However they are worded, all statements below give machine-learned estimates of the named method's results, not calculations or measurements. Some random noise has been added.

ML-estimated r2SCAN+rVV10 predicts the relaxed interfacial work of separation for the Cr(110)-on-HfO2(111) (baddeleyite structure) interface carrying 14.4 atoms/nm² of F (remark: this method failed a lab check: a work of adhesion's change between two substrates) to be 0.5 J/m².
In the ML-estimated r2SCAN+rVV10 description of Au(111) in contact with corundum-type Ga2O3(11-20) across an interface containing Ti at an areal density of 3.9 nm^-2 (remark: this method failed a lab check: a work of adhesion's change between two substrates), the relaxed film-substrate work of separation is 1.56 J/m².
ML-estimated r2SCAN+rVV10 predicts the interfacial work of separation (both surfaces relaxed, impurity retained by the one that binds it more strongly) for CuZn(110) bonded to ZrN(001) (rock salt structure) with 3.2 atoms of Cl per square nanometre in between (remark: this method has passed no lab check, and failed one on pairs that react) to be 0.7 J/m2.
Modelling an overlayer of Ir(111) on Al-ended 312 MAX-type Ti3AlC2(0001) with S at a coverage of 0.44 ML at the buried interface (remark: this method has passed no lab check, and failed one on pairs that react) with ML-estimated r2SCAN+rVV10, one finds that the work of adhesion (energy per area to part the interface into relaxed surfaces, leaving the impurity where the energy is lower) is 1.0 J/m².
Turning to the Re(0001)-on-MoO2(-101) (tugarinovite structure) interface carrying S at an areal density of 3.7 nm^-2 (remark: not checked against measurements), the ML-estimated r2SCAN interfacial work of separation (both surfaces relaxed, impurity retained by the one that binds it more strongly) amounts to 0.7 J/m2.
For an overlayer of Ag(001) on TaSi2(11-21) (C40 structure) with 12.2 H atoms per square nanometre at the buried interface (remark: not checked against measurements), we find the ML-estimated r2SCAN separation energy per unit area (after relaxation, impurity kept on the side that minimizes the energy) to be 0.90 J/m2.
The entry for the interface between Co(0001) and TiC(110) (rock salt structure) containing 11.4 Mn atoms per square nanometre (remark: this method has passed no lab check, and failed one on pairs that react) records the ML-estimated r2SCAN+rVV10 relaxed film-substrate work of separation as 3.90 J/m².
Note on the interface between Nb(110) and A-type sesquioxide-type La2O3(0001) containing 0.17 ML of Al (remark: not checked against measurements): separation energy per unit area (after relaxation, impurity kept on the side that minimizes the energy) with ML-estimated r2SCAN is 1.6 J/m².
The ML-estimated r2SCAN relaxed work of separation (impurity left on the energetically preferred surface) for Cu(001) on pseudobrookite-type Ta3N5(110) with C at a dose of 8.9e14 cm^-2 where the two meet (remark: not checked against measurements) is 0.5 J/m2.
ML-estimated r2SCAN+rVV10 | Ga(010) deposited over 8.8 N atoms per square nanometre on ζ-Fe2N-type W2C(111) (remark: this method has passed no lab check, and failed one on pairs that react) | relaxed separation work | 2.0 J/m2
According to ML-estimated r2SCAN+rVV10, the relaxed work of separation (impurity left on the energetically preferred surface) for the In(101)-on-SiC(11-20) (4H structure) interface carrying F impurities at 1.2e15 cm⁻² (remark: this method failed its lab check) equals 2.5 J/m2.
Checked the ML-estimated r2SCAN+rVV10 relaxed separation energy per unit area for Pd2Si(11-21) (Fe2P structure) covered first with a sheet density of 9.4e14 B atoms per cm² and then with Os(0001) (remark: this method has passed no lab check, and failed one on pairs that react) and got 4.3 J/m2.
Here the film-substrate work of separation (including relaxation, with the impurity remaining on the surface where it is more stable) for Ag(111) on Fe2P-type Pd2Si(11-21) with 7.5 atoms of C per square nanometre trapped beneath the film (remark: not checked against measurements) is given by ML-estimated r2SCAN as 1.3 J/m2.
Evaluating the relaxed work of separation (impurity left on the energetically preferred surface) for an overlayer of Bi(0001) on Al2O3(0001) (corundum structure) with 1.2e15 Cl atoms per square centimetre at the buried interface (remark: not checked against measurements) with ML-estimated r2SCAN gives 0.7 J/m2.
Density functional theory with ML-estimated r2SCAN puts the film-substrate work of separation (including relaxation, with the impurity remaining on the surface where it is more stable) for the In(101)/TaSi2(11-21) (C40 structure) stack with 0.67 ML of H between the layers (remark: not checked against measurements) at 0.9 J/m².
